1. Au1 Cl1 Cs1 I2 (I4/mmm): ML-r2SCAN+rVV10 hole mass 0.171 m_0
2. Ca16 Pt1 S15 (Im-3m): ML-r²SCAN hole mass 1.67 m_0
3. Rb2 S5 Sn2 (C2/c): ML-r2SCAN+rVV10 hole mass 2.24 m_0
4. F7 Fe2 Li3 (C2/c): ML-r2SCAN+U hole mass 39 m_0
5. GdCdTiSbO7 (C2): ML-r²SCAN hole mass 3.7 m_0
6. Ba1 Ga1 H5 (P2₁): ML-r²SCAN hole mass 1.14 m_0
7. Ca3 Ge5 O14 Zn1 (P321): ML-r²SCAN hole mass 6.6 m_0
8. Al1 Ba5 Li16 O18 Ru2 (P-1): ML-r²SCAN hole mass 17.6 m_0
9. Ba1 F12 Mn4 Sr1 (P-31m): ML-r2SCAN+U hole mass 18.8 m_0
10. K9 P5 Rb9 Sb1 (P-1): ML-r2SCAN+rVV10 hole mass 4.6 m_0
11. F2 Mo1 O4 Ti1 (P-42₁m): ML-r2SCAN+rVV10 hole mass 2.29 m_0
12. Ba1 Be3 Se4 (P4/mmm): ML-r2SCAN+rVV10 hole mass 0.65 m_0
13. C₁₂H₂₀N₂O₅ (P-1): ML-r2SCAN+rVV10 hole mass 10.7 m_0
14. Ni1 O8 W2 Zn1 (P1): ML-r²SCAN hole mass 4.1 m_0
15. Al2 Br9 I4 Pb3 Rb1 (P-1): ML-r2SCAN+rVV10 hole mass 3.09 m_0
16. C₁₂H₁₆O₂ (P-1): ML-r2SCAN+rVV10 hole mass 6.6 m_0
17. Ag3 Br6 Cr1 (R-3c): ML-r2SCAN+U+rVV10 hole mass 1.66 m_0
18. F6 Hg1 W1 (R-3): ML-r2SCAN+U hole mass 4.0 m_0
19. Ge1 Ir1 Se1 (P2₁/c): ML-r2SCAN+rVV10 hole mass 0.44 m_0
20. K2 O8 Rb1 Tb1 V2 (P-3m1): ML-r²SCAN hole mass 3.9 m_0
21. Li3Tl3MgI8 (R-3m): ML-r2SCAN+rVV10 hole mass 0.70 m_0
22. C12H19BO3 (P-1): ML-r2SCAN+rVV10 hole mass 9.5 m_0
23. Ba1 Cr1 Fr1 H6 (P3m1): ML-r²SCAN hole mass 33 m_0
24. FrNa4H5 (R3): ML-r2SCAN+rVV10 hole mass 2.53 m_0
25. Al1 Br4 Rb1 (Pnma): ML-r2SCAN+rVV10 hole mass 3.5 m_0
26. Cu2 Eu1 S4 Si1 (I-42m): ML-r²SCAN hole mass 9.9 m_0
27. Au1 In1 S3 Sn1 (Cmcm): ML-r2SCAN+rVV10 hole mass 0.53 m_0
28. Ba9 H16 O20 Sr3 (P-1): ML-r2SCAN+rVV10 hole mass 11.6 m_0
29. K3 N11 P6 (P4₁32): ML-r²SCAN hole mass 2.55 m_0
30. Co1 Cs1 La1 O4 (P2₁/m): ML-r2SCAN+U hole mass 21.2 m_0
31. CaMnP4O12 (C2/c): ML-r2SCAN+U hole mass 28.4 m_0
32. CuTeO₄·H₂O (P-1): ML-r²SCAN hole mass 11.2 m_0